A fitted model's guesses for materials that may not exist (not simulated directly):

[ML-r2SCAN] tetragonal Ta4Sn3Au (P4/mmm): imaginary part of the dielectric function at 633 nm = 20